# Neural-network predictions for possibly hypothetical materials (not simulated directly)

amorphous B46Si37Nb17 oxide by ML-r2SCAN+rVV10 (remark: a learned potential made the glass) -> formation energy -2.74 eV/atom
amorphous Al34Si31B24Zr11 oxide by ML-r2SCAN+rVV10 (remark: a learned potential made the glass) -> formation energy -3.00 eV/atom
amorphous Te68In14Zn10Si8 oxide by ML-r2SCAN+rVV10 (remark: a learned potential made the glass) -> formation energy -1.39 eV/atom
amorphous Mg–Si–B–O (18.5 at.% Mg, 17.7 at.% Si, 4 at.% B and 59.8 at.% O) by ML-r2SCAN+rVV10 (remark: a learned potential made the glass) -> formation energy -2.94 eV/atom
amorphous Al–In–O (22.8 at.% Al, 17.2 at.% In and 60 at.% O) by ML-r2SCAN+rVV10 (remark: a learned potential made the glass) -> formation energy -2.58 eV/atom
amorphous W–In–O (15.6 at.% W, 15 at.% In and 69.4 at.% O) by ML-r2SCAN+rVV10 (remark: a learned potential made the glass) -> formation energy -2.09 eV/atom
amorphous ZrSiCN (atomic ratio Zr:Si:C:N = 59:8:8:25) by ML-DFT-r2SCAN (remark: a learned potential made the glass) -> formation energy -1.00 eV/atom
amorphous SiC:H (35 at.% Si, 33 at.% C and 32 at.% H, density 2.298 g/cm³) by ML-r2SCAN+rVV10 (remark: a learned potential made the glass) -> formation energy 0.03 eV/atom
amorphous FeGaHf (atomic ratio Fe:Ga:Hf = 72:19:9) by ML-DFT-r2SCAN (remark: a learned potential made the glass) -> formation energy -0.01 eV/atom
amorphous Ga–Zn–O (26.8 at.% Ga, 16.5 at.% Zn and 56.7 at.% O) by ML-r2SCAN+rVV10 (remark: a learned potential made the glass) -> formation energy -1.86 eV/atom
amorphous Ta74Al26 oxide by ML-r2SCAN+rVV10 (remark: a learned potential made the glass) -> formation energy -3.06 eV/atom
amorphous GaGeTeS (atomic ratio Ga:Ge:Te:S = 3:30:20:47) by ML-r2SCAN+rVV10 (remark: a learned potential made the glass) -> formation energy -0.21 eV/atom
amorphous Hf56Zr32Al12 oxynitride with 21% N by ML-r2SCAN+rVV10 (remark: a learned potential made the glass) -> formation energy -3.20 eV/atom
amorphous Ga–Zn–Sn–Ge–O (17.3 at.% Ga, 9.4 at.% Zn, 8.3 at.% Sn, 4.3 at.% Ge and 60.6 at.% O) by ML-r2SCAN+rVV10 (remark: a learned potential made the glass) -> formation energy -1.82 eV/atom
amorphous Y–P–Ti–Al–O (18.3 at.% Y, 7.2 at.% P, 6.5 at.% Ti, 3.9 at.% Al and 64.2 at.% O) by ML-r2SCAN+rVV10 (remark: a learned potential made the glass) -> formation energy -3.47 eV/atom
amorphous Si–B–Al–Li–O (21.5 at.% Si, 11.3 at.% B, 1.8 at.% Al, 1.8 at.% Li and 63.6 at.% O) by ML-r2SCAN+rVV10 (remark: a learned potential made the glass) -> formation energy -2.84 eV/atom